Machine-learning estimates for materials that may not exist (not simulated directly):

ML-r²SCAN predicts that Ti16Mn3Ag7B7Mo (space group P4mm) has an average imaginary part of the interband relative permittivity (800–2500 nm) of 40.

ML-r²SCAN gives In<sub>4</sub>Mg (space group Imma) an average imaginary part of the interband relative permittivity (800–2500 nm) of 87.

ML-r²SCAN predicts that InBa<sub>4</sub>Si (space group P-1) has an average imaginary part of the interband relative permittivity (800–2500 nm) of 18.

ML-r²SCAN gives In<sub>2</sub>V<sub>3</sub>C (space group P4<sub>1</sub>32) an average imaginary part of the interband relative permittivity (800–2500 nm) of 39.

ML-r²SCAN predicts that MnHoP (space group Pnma) has an average imaginary part of the interband relative permittivity (800–2500 nm) of 24.

ML-r²SCAN predicts that CaNi2Zn2 (space group Pm) has an average imaginary part of the interband relative permittivity (800–2500 nm) of 43.

ML-r²SCAN predicts that Sc<sub>4</sub>Fe<sub>3</sub>CuGe<sub>2</sub>Os<sub>6</sub> (space group R3m) has an average imaginary part of the interband relative permittivity (800–2500 nm) of 42.

ML-r²SCAN predicts that Nb20Zn5Ga2Si3 (space group C2221) has an average imaginary part of the interband relative permittivity (800–2500 nm) of 49.

ML-r²SCAN gives Ga<sub>2</sub>In<sub>5</sub>Mg<sub>5</sub> (space group C2/m) an average imaginary part of the interband relative permittivity (800–2500 nm) of 81.

ML-r²SCAN predicts that Sn<sub>9</sub>Ag<sub>3</sub>Al<sub>5</sub>Mg<sub>12</sub>La<sub>7</sub> (space group R-3m) has an average imaginary part of the interband relative permittivity (800–2500 nm) of 30.

ML-r2SCAN+rVV10 predicts that LuLa<sub>3</sub>Ca<sub>3</sub>S<sub>8</sub> (space group R-3m) has an average imaginary part of the interband relative permittivity (800–2500 nm) of 1.

ML-r²SCAN predicts that Zn<sub>6</sub>Ag<sub>5</sub>Pd (space group Immm) has an average imaginary part of the interband relative permittivity (800–2500 nm) of 13.